Crystal, Symmetry, Functional, Estimated energy band gap [eV]
HgB4O7, C2/c, ML-r²SCAN, 2.77
BaYbSi4N7, P6_3mc, ML-r²SCAN, 0.55
Na2LiPS4, I-4, ML-r²SCAN, 3.16
SrCa6Si10, Fmm2, ML-GGA-PBEsol, 0.00
NaMnHfS4, Cm, ML-r²SCAN, 0.07
Pt4Al, I4/mmm, ML-r²SCAN, 0.00
Mn3P2HO9, Pnna, ML-r2SCAN+U, 3.81
Li4Zn3W2Se3S14, Ama2, ML-r²SCAN, 1.83
Li4Fe3CoAs4, P-42m, ML-r²SCAN, 0.00
Ba3Pt7Si4, C2/m, ML-r²SCAN, 0.00
CsSn2I4Br, Cmcm, ML-r2SCANh, 1.76
CsLaHgTe3, Cmcm, ML-r2SCAN+rVV10, 1.43